Provenance: each value below was estimated by a machine-learned model emulating the named method, and none was calculated or measured. Some random noise has been added.

Note that the estimated HSE06 pair binding energy for a single O atom replacing Ge in the first coordination shell of the Li-on-Si substitution in SiGe (F-43m) (remark: all defects neutral) is 2.3 eV.
With exchange and correlation described by estimated r2SCAN, the minimum segregation energy (interface minus semiconductor interior, at the most favourable site) for the Mo_i defect at the interface between YGe and Ge(001) (remark: an idealized interface) is -1.77 eV.
If you need the neutral-state binding energy for the Ta-on-Si substitution and an extra Au atom between lattice sites on neighbouring sites in Si, estimated HSE06 gives 3.5 eV.
The stepwise interstitial binding energy obtained with estimated HSE06 for a single vanadium interstitial attached to a vacant site bordered by one N in substitutional positions in Si (Fd-3m) (remark: all defects neutral) is 3.69 eV.
[estimated r2SCAN] The segregation energy (final minus initial energy as the dopant leaves the semiconductor interior for the best interface site) for an interstitial Zr atom at the plane of contact between amorphous TiZrO4 and Ge(001) (remark: an idealized interface; a learned potential made the glass) is -4.2 eV.
